Surrogate-model predictions

{"formula": "TiSi₂(111) [Fddd] grown on β-ZrMo₂O₈(201̄)", "xc": "ML-r2SCAN+rVV10", "remark": "this method failed a lab check: work of separation", "work of separation [J/m²]": 0.9}
{"formula": "Fd-3m PrMg2(110) on I-42d CuGaS2(110)", "xc": "ML-r2SCAN+rVV10", "remark": "this method failed a lab check: work of separation", "work of separation [J/m²]": 1.96}
{"formula": "cubic ZnSe(100) grown on cubic Cu₃TaS₄(110)", "xc": "ML-r2SCAN+rVV10", "work of separation [J/m²]": 0.62}
{"formula": "hexagonal Nb₅N₆(101̄2) grown on trigonal CaSb₂O₆(101̄1)", "xc": "ML-r2SCAN+rVV10", "remark": "this method failed a lab check: work of separation", "work of separation [J/m²]": 2.49}